Note: every value here is a machine-learned estimate of the named method's result; none was calculated or measured. Some random noise has been added.

For the association energy for neutral defects (energy released on pairing) of the complex formed by a bismuth atom occupying an oxygen lattice site and a cobalt interstitial defect (Bi_{O}–Co_{i}) in monoclinic HfO2 (P21/c), surrogate HSE06 hybrid DFT yields about 2.4 eV.
Question: For a Cr–Ru defect pair (Cr_Ga–Ru_Ga) in 3C-gallium phosphide, what is the binding energy of the complex for neutral defects (isolated defects minus complex) in surrogate HSE06 hybrid DFT? Answer: 0.5 eV.
Result for a pair made of the Hf interstitial and the Co interstitial in ceria (CeO2), surrogate HSE06 hybrid DFT level, binding energy (positive if they attract) (between neutral defects): 0.6 eV.
Using surrogate r2SCAN meta-GGA, we find that the solute segregation energy (energy with the dopant at its preferred interface site less that with it in the semiconductor) for the In_Ge substitutional defect at the interface that Ge(111) forms with BaSi (remark: an idealized interface) is -1.0 eV.
Based on surrogate r2SCAN meta-GGA, the dopant segregation energy (best interface site relative to the semiconductor interior, negative if the interface is preferred) for the Os/Ge(111) interface with a single Mo interstitial (remark: an idealized interface) is estimated at -2.22 eV.
Surrogate HSE06 hybrid DFT predicts the pairing energy (> 0 is attractive) for neutral pair from neutral constituents for a vacancy of Ga next to F on P's site in zinc-blende GaP (F-43m) to be 3.7 eV.
